intermetallic Tb2NiAuZn6 (R-3m)
functional: ML-r²SCAN
density of electronic states at εF: 0.53 per eV per atom

intermetallic Ca4Rh7Sn6 (Im-3m)
functional: ML-r²SCAN
density of electronic states at εF: 0.45 per eV per atom

Mg5In2Ga (I4/mmm)
functional: ML-r²SCAN
density of electronic states at εF: 0.37 per eV per atom

TaMn5Co6 (P-1)
functional: ML-r²SCAN
density of electronic states at εF: 0.49 per eV per atom

intermetallic Ti2Rh3Sr3 (Pm)
functional: ML-r²SCAN
density of electronic states at εF: 0.58 per eV per atom

Na2GaSi4Sn2Pd (R3m)
functional: ML-r²SCAN
density of electronic states at εF: 0.20 per eV per atom

neptunium palladium antimonide NpPd2Sb2 (I4/mmm)
functional: ML-r²SCAN
density of electronic states at εF: 0.35 per eV per atom

Y2MnGe (Amm2)
functional: ML-r²SCAN
density of electronic states at εF: 0.52 per eV per atom

VRh2Ir2 (C2/m)
functional: ML-r²SCAN
density of electronic states at εF: 0.9 per eV per atom

gold silver germanide Au2Ag2Ge (C2/c)
functional: ML-r²SCAN
density of electronic states at εF: 0.25 per eV per atom

ordered MnAs0.5P0.5 (Pmma)
functional: ML-r²SCAN
density of electronic states at εF: 0.41 per eV per atom

intermetallic La2ZnAuSn2 (P3m1)
functional: ML-r²SCAN
density of electronic states at εF: 0.46 per eV per atom

intermetallic Mg2NbPt9 (P4/mmm)
functional: ML-r²SCAN
density of electronic states at εF: 0.70 per eV per atom

Sb4RuSi (P4/mcc)
functional: ML-r²SCAN
density of electronic states at εF: 0.29 per eV per atom

Sb4PdSi3 (Amm2)
functional: ML-r²SCAN
density of electronic states at εF: 0.22 per eV per atom

titanium rhodium arsenide TiRhAs (Ima2)
functional: ML-r²SCAN
density of electronic states at εF: 0.25 per eV per atom

titanium indium telluride Ti2InTe6 (C2/m)
functional: ML-r2SCAN+rVV10
density of electronic states at εF: 0.35 per eV per atom

silver palladium telluride AgPd2Te3 (P-3m1)
functional: ML-r²SCAN
density of electronic states at εF: 0.15 per eV per atom

Cu2NbGa (Cc)
functional: ML-r²SCAN
density of electronic states at εF: 0.38 per eV per atom

SrAg5Li7 (Imm2)
functional: ML-r²SCAN
density of electronic states at εF: 0.32 per eV per atom

LaHo3Al6Co2As8 (I4/mmm)
functional: ML-r²SCAN
density of electronic states at εF: 0.22 per eV per atom

intermetallic Th2Na (I4/mcm)
functional: ML-r²SCAN
density of electronic states at εF: 1.1 per eV per atom

MnGaAu4 (C2/m)
functional: ML-r²SCAN
density of electronic states at εF: 0.30 per eV per atom

Ni3Au4 (I4/mmm)
functional: ML-r²SCAN
density of electronic states at εF: 0.7 per eV per atom

Ca2Y14Fe7P8Ru (Amm2)
functional: ML-r²SCAN
density of electronic states at εF: 0.40 per eV per atom

Ho3Rh3Ga8 (Immm)
functional: ML-r²SCAN
density of electronic states at εF: 0.51 per eV per atom

lanthanum platinum copper phosphide La2Pt4CuP3 (P-3)
functional: ML-r²SCAN
density of electronic states at εF: 0.40 per eV per atom

niobium gold germanide NbAuGe2 (Cmcm)
functional: ML-r²SCAN
density of electronic states at εF: 0.30 per eV per atom

MgAu5In (P4/mmm)
functional: ML-r²SCAN
density of electronic states at εF: 0.32 per eV per atom

barium gold antimonide Ba2Au7Sb (P-4m2)
functional: ML-r²SCAN
density of electronic states at εF: 0.29 per eV per atom

intermetallic Ca2NbIr (P4/mmm)
functional: ML-r²SCAN
density of electronic states at εF: 0.67 per eV per atom

intermetallic Cr2Nb5Ru (Pbam)
functional: ML-r²SCAN
density of electronic states at εF: 0.71 per eV per atom